None of the values below was calculated or measured; each is a machine-learned estimate of what the named method would yield. Some random noise has been added.

At the estimated r2SCAN level, the segregation energy (minimum dopant energy over interface sites minus its energy within the semiconductor) for interstitial Cl placed at the Hf2Si-on-SiGe(001) interface (remark: an idealized interface) is -3.2 eV.
The predicted interfacial dopant segregation energy for B substituting for Si at the interface of SiGe(110) with an overlayer of Hf5Ge3 (remark: an idealized interface), using estimated r2SCAN, is -1.1 eV.
System: the Cr_i defect placed at the Ta (bcc)-on-Si(001) interface (remark: an idealized interface); functional: estimated r2SCAN; bulk-to-interface transfer energy (dopant energy at the best interface site minus that in the semiconductor): about -3.0 eV.
The short answer is that the estimated r2SCAN dopant segregation energy (positive if the dopant prefers the semiconductor interior to every interface site) for Be on the Ge sublattice at the junction of Tl and Ge(110) (remark: an idealized interface) is about -0.6 eV.
What does estimated r2SCAN give for the segregation energy (minimum dopant energy over interface sites minus its energy within the semiconductor) of the amorphous Y2O3/SiGe(001) interface with a substitutional Al atom (remark: an idealized interface; a learned potential made the glass)? -0.9 eV.
Within estimated r2SCAN, the dopant segregation energy (positive if the dopant prefers the semiconductor interior to every interface site) for Be on a host lattice site at the interface between Sc3Si5 and SiGe(110) (remark: an idealized interface) comes to about -1.27 eV.
When interstitial Pt at the interface of amorphous HfSiO4 on Si(001) (remark: an idealized interface; a learned potential made the glass) is treated with estimated r2SCAN, the interface segregation energy is -0.66 eV.
Our estimated r2SCAN estimate of the energy of segregation (dopant at the optimal interface site minus dopant in the semiconductor) for Zn on the Si sublattice at the interface between amorphous Y0.8Al0.2O1.5 and Si(001) (remark: an idealized interface; a learned potential made the glass) is 0.2 eV.
Entry for a single Nb interstitial at the CoSi (FeSi type)/Ge(001) interface (remark: an idealized interface): estimated r2SCAN segregation energy per atom (most stable interface position minus a position inside the semiconductor) = -2.9 eV.
According to estimated r2SCAN, the dopant segregation energy (positive if the dopant prefers the semiconductor interior to every interface site) for the Zn_i defect located at the Si(001)/AuCu3 boundary (remark: an idealized interface) equals -1.6 eV.
